monoclinic La2Au5Pt5 (space group C2/m, no. 12) / ML-DFT-r2SCAN / imaginary dielectric function ε_2 (interband only) at 3 eV: 14.0
rhombohedral Ge3Al4 (space group R-3m, no. 166) / ML-DFT-r2SCAN / imaginary dielectric function ε_2 (interband only) at 3 eV: 30.5
BaAu2NiGa (space group P4/mmm) / ML-DFT-r2SCAN / imaginary dielectric function ε_2 (interband only) at 3 eV: 9.6
CaGaGe3 (space group P21/m) / ML-DFT-r2SCAN / imaginary dielectric function ε_2 (interband only) at 3 eV: 20.3
tetragonal Rh9CuGa2 (space group P4/mmm, no. 123) / ML-DFT-r2SCAN / imaginary dielectric function ε_2 (interband only) at 3 eV: 13.1
cubic MgCuTiAl (space group F-43m, no. 216) / ML-DFT-r2SCAN / imaginary dielectric function ε_2 (interband only) at 3 eV: 13.7
Ca4Ni3Ga16 (space group P4/mmm) / ML-DFT-r2SCAN / imaginary dielectric function ε_2 (interband only) at 3 eV: 15.8
Zr3Co2Fe3 (space group P-62m) / ML-DFT-r2SCAN / imaginary dielectric function ε_2 (interband only) at 3 eV: 18.4
monoclinic Ta5Zn (space group C2/m, no. 12) / ML-DFT-r2SCAN / imaginary dielectric function ε_2 (interband only) at 3 eV: 15.7
hexagonal ThReB4 (space group P6/mmm, no. 191) / ML-DFT-r2SCAN / imaginary dielectric function ε_2 (interband only) at 3 eV: 13.5
Ni4GaCd3 (space group I-4) / ML-DFT-r2SCAN / imaginary dielectric function ε_2 (interband only) at 3 eV: 10.0
trigonal CaLaAl2Si2 (space group P-3m1, no. 164) / ML-DFT-r2SCAN / imaginary dielectric function ε_2 (interband only) at 3 eV: 13.8